Machine-learning estimates (not simulated directly):

β-Ga2O3/β-AlIn0.25Ga0.75O3 on β-Al1.5Ga0.5O3(−201) by an ML model of a dielectric-dependent hybrid + spin-orbit coupling (remark: this method failed a lab check) => electron barrier from the first layer into the second 0.61 eV
ZnTiO3 (zinc metatitanate) in Pnma, No. 62 by ML-r2SCAN meta-GGA => electronic permittivity 6.19
Au4Ga2Bi3 in C2/m by ML-r2SCAN meta-GGA => estimated band gap 0.00 eV
(010) Bi3GaTa12O36 surface in Cm, No. 8 by ML-r2SCAN meta-GGA => ionization energy 7.18 eV
(112) La2GaAg4Sn2Ge surface in I4mm, No. 107 by ML-r2SCAN meta-GGA => surface energy 0.85 J/m²
C11H14F2N2Cd in P-1, No. 2 by ML-r2SCAN+rVV10 => electron effective mass 5.5 electron masses
BaLaCrTaO6 in Pc, No. 7 by ML-r2SCAN+U => hole mass 7.2 m_e
MgNiO2 in P4/nmm, No. 129 by ML-HSE06 + spin-orbit coupling => electron effective mass 3.0 electron masses
Cs4As3 in Cmcm, No. 63, interstitial cesium diffusion, path: the easiest by ML-r2SCAN on a learned potential's paths => migration barrier 0.21 eV
crystalline IrW on amorphous HfO2 by ML-r2SCAN meta-GGA (remark: a learned potential made the glass; this method failed a lab check) => effective work function 4.45 eV
amorphous Te-Se-Ag (33 at.% Se and 14 at.% Ag, balance Te) by ML-r2SCAN+rVV10 (remark: a learned potential made the glass) => formation energy 0.08 eV/atom
Ge17H14ClBiO2 in P-1, No. 2 by ML-r2SCAN+rVV10 => formation energy -0.13 eV per atom
CsK2PbCl5 in Immm, No. 71 by ML-r2SCAN+rVV10 => electron effective mass 0.67 electron masses
Pm-3m LiTl(100) on P21/c La2SiO5(100) by ML-r2SCAN+rVV10 with HSE06 band edges (remark: this method failed a lab check) => electron barrier 1.47 eV
FrYZnTe3 in Cmcm, No. 63 by ML-HSE06 hybrid DFT => estimated band gap 2.10 eV
Sn8Se5S5 in I4/m by ML-r2SCAN+rVV10 => shear modulus 20.0 GPa
Ca2LuMnS5 in Cmc21 by ML-r2SCAN meta-GGA => hole mass 2.65 m_e
BaZn2O3 in Pna2_1, No. 33 by ML-r2SCAN meta-GGA (remark: without LO-TO splitting) => highest zone-center phonon 616 cm⁻¹
RhWTe4 in P21/m by ML-r2SCAN+rVV10 => formation energy -0.20 eV per atom
bilayer LaSe2 by ML-r2SCAN+rVV10 (remark: this method failed a lab check) => work of separation 0.359 J/m²
AlAsSe3 in Cmc2_1, No. 36, As_Se by ML-HSE06 hybrid DFT (remark: further charges may be stable) => transition level above valence band (0/-1) 0.45 eV
Ga2GeO5 in R-3m, No. 166, Vac_Ge by ML-r2SCAN with HSE06 band edges (remark: further charges may be stable) => transition level above valence band (0/-1) 2.33 eV
crystalline Zr deposited on a-HfSiO4 by ML-r2SCAN meta-GGA (remark: a learned potential made the glass) => unrelaxed work of separation 3.08 J/m²
K2NaUSe4 in P2/m, No. 10 by ML-r2SCAN+rVV10 => electron effective mass 6.6 electron masses